Surrogate-model predictions

- β-Ga2O3, N_O-Co_i pair: ML-estimated HSE06 (remark: shallow levels aren't counted) (+2/+1) level measured from the valence band maximum 1.41 eV